crystal	method	remark	n-type barrier height [eV]
ScNiGa2 contact on Si(001)	ML-r2SCAN with HSE06 band edges	this method failed a lab check	0.21
NbO contact on Si(001), with segregated Cl	ML-r2SCAN with HSE06 band edges	this method failed a lab check	0.47
VPd2 contact on 4H-SiC(000-1)	ML-r2SCAN with HSE06 band edges	this method failed a lab check	1.17
CuAl2 contact on Si(001), with segregated P	ML-r2SCAN with HSE06 band edges	this method failed a lab check	0.37
W2B on SiGe(110)	ML-r2SCAN with HSE06 band edges	this method failed a lab check	0.60
CuSe2 contact on Si(111), with segregated Sn	ML-r2SCAN with HSE06 band edges	this method failed a lab check	0.38
Lu5Si3 contact on GaN(10-10)	ML-r2SCAN with HSE06 band edges	this method failed a lab check	0.71
VB2 on ZnO(10-10)	ML-r2SCAN with HSE06 band edges	this method failed a lab check	-0.08